Estimates for ideal, clean interfaces

CuSbS₂(001) (Pnma) with a SiSe₂(110) (Ibam) overlayer / ML-estimated r²SCAN+rVV10 / work of separation 0.2 J/m²
P63mc AlN(11-20) on Pnma Ca2SiO4(010) / ML-estimated r²SCAN+rVV10 / work of separation 1.6 J/m²
P63/mmc Hf3Al3C5(0001) on P4/mmm CoPt(100) / ML-estimated r²SCAN+rVV10 / work of separation 3.4 J/m²
P213 PdGa(100) on Pnma CoB(001) / ML-estimated r²SCAN+rVV10 / work of separation 3.7 J/m²
PdGe(101) (Pnma) with a LiPb(10-11) (R-3m) overlayer / ML-estimated r²SCAN+rVV10 / work of separation 1.7 J/m²
LaTe(100) (Fm-3m) with a PrHg(110) (Pm-3m) overlayer / ML-estimated r²SCAN+rVV10 / work of separation 1.1 J/m²
V₃Sn(100) (Pm-3n) with a TaIr₃(100) (Pm-3m) overlayer / ML-estimated r²SCAN+rVV10 / work of separation 5.2 J/m²
WC(10-10) (P-6m2) with a TaIr₃(111) (Pm-3m) overlayer / ML-estimated r²SCAN+rVV10 / work of separation 5.1 J/m²
HgPo(110) (Fm-3m) with a Zr₅Si₃(10-10) (P6₃/mcm) overlayer / ML-estimated r²SCAN+rVV10 / work of separation 2.6 J/m²
CuI(111)B (F-43m) with a HoRh(111) (Pm-3m) overlayer / ML-estimated r²SCAN+rVV10 (remark: this method failed a lab check: work of separation) / work of separation 1.6 J/m²
Pm-3m NdZn(100) on Pnma ZrPtGe(100) / ML-estimated r²SCAN+rVV10 / work of separation 3.2 J/m²
LaMg₃(111) (Fm-3m) with a TaNi₃(100) (Pmmn) overlayer / ML-estimated r²SCAN+rVV10 / work of separation 3 J/m²